About these data: all values are estimated by a machine-learned model of the named method and are neither calculated nor measured. Some random noise has been added.

Estimated binding energy (separated minus paired, all defects neutral) for one Ti atom in an interstitial position paired with the Sn_Zr substitutional defect at nearest-neighbour distance in ZrO2 (estimated HSE06): 1.6 eV.
Going by estimated HSE06, the binding energy (energy released when two neutral defects form a neutral pair) for In2O3 (Ia-3) containing interstitial Ta and Nb substituting for In as nearest neighbours should be about -0.19 eV.
For a system consisting of bulk 2H-WS2 with F substituting for S sitting right next to the P_W substitutional defect, the estimated HSE06 pairing energy (isolated neutral defects minus neutral pair, positive if bound) is 2.6 eV.
This section concerns the N monovacancy and Mg at a site normally held by N on neighbouring sites in orthorhombic Si2N2O (remark: all defects neutral), whose pair binding energy in estimated HSE06 is 2.5 eV.
When the first-neighbour pair formed by a single O interstitial and the Au_i defect in anatase TiO2 is treated with estimated HSE06, the defect-pair binding energy (all species neutral, positive for attraction) is 0.11 eV.
Checked the estimated HSE06 binding energy (separated minus paired, all defects neutral) for a complex of the Mg_Si substitutional defect and P occupying one O site at nearest-neighbour separation in α-quartz SiO2 and got 4.84 eV.
Note that the estimated HSE06 pair dissociation energy (energy needed to split the neutral pair into isolated neutral defects) for wurtzite ZnO with one Ti atom in an interstitial position sitting right next to the Fe interstitial is 1.4 eV.
What does estimated HSE06 give for the binding energy (neutral pair relative to its separate neutral parts, positive if bound) of a complex of one Se atom in place of a host O atom and a vacancy on the Ti sublattice at nearest-neighbour separation in anatase TiO2? about 4.33 eV.
The value we adopt for the estimated HSE06 neutral-state binding energy of a defect pair in WS2 (P63/mmc) with the Sc_i defect next to an extra N atom between lattice sites is about 1.50 eV.
For reference, the estimated HSE06 binding energy (drop in energy from two distant neutral defects to one neutral pair) for monolayer MoTe2 with a single Ru adatom sitting right next to Nb occupying one Te site is 1.1 eV.
In estimated HSE06, the pair binding energy (energy of the isolated neutral defects minus that of the neutral pair) associated with rhombohedral LaAlO3 containing the Ta_Al substitutional defect and a single Au atom replacing Al as nearest neighbours is about 4.8 eV.
The complex binding energy (sum of the two neutral formation energies minus that of the neutral pair) that estimated HSE06 assigns to a defect pair in zinc-blende ZnS with the F-on-S substitution next to Se on the S sublattice is about 1.1 eV.
Note on the nearest-neighbour configuration of a single Zr interstitial and the V_O defect in HfZrO4: neutral-pair binding energy (positive when the pair is more stable than its separate neutral parts) with estimated HSE06 is 0.84 eV.
We consider a pair of adjacent defects in hafnon, HfSiO4 comprising Nb on the Si sublattice and an extra Zn atom between lattice sites, for which the estimated HSE06 binding energy (drop in energy from two distant neutral defects to one neutral pair) is about 0.19 eV.
